Properties predicted by machine learning for possibly hypothetical materials (not first-principles results).

C2TiO6 in P42/mnm was studied in ML-HSE06, on the structure from r2SCAN+U, of the electrons alone, at long wavelengths, where its refraction index equals 1.89.
Within ML-HSE06, Cr3B7O13Cl in F-43c is found to have a refraction index of 1.79.
Within ML-r2SCANh, of the electrons alone, at long wavelengths, Sr10Ga2SiH12S21 in P422 is found to have a refraction index of 1.99.
Within ML-r2SCAN+U and HSE06, ZnFe2O4 in Cmc21 is found to have a refraction index of 2.24.
Rb2MoO3(SeO3) in Pnma was studied in ML-HSE06, where its refraction index equals 1.73.
Cu3HfO5 in P63mc was studied in ML-r²SCAN, where its refraction index equals 2.59.
Within ML-r²SCAN, Ca5SnS6 in C2/m is found to have a refraction index of 2.35.
Na2CuGeO4 in Pc was studied in ML-r²SCAN, where its refraction index equals 1.80.
Within ML-r2SCAN, of the electrons alone, at long wavelengths, AmAsO4 in I41/a is found to have a refraction index of 2.08.
CaZrTeO6 in P-31c was studied in ML-r²SCAN, where its refraction index equals 1.88.
Within ML-HSE06, BiO(NO3) in Aem2 is found to have a refraction index of 1.95.
Within ML-HSE06, on the structure from r2SCAN+U+rVV10, of the electrons alone, at long wavelengths, La2Mo4O15 in P-1 is found to have a refraction index of 1.92.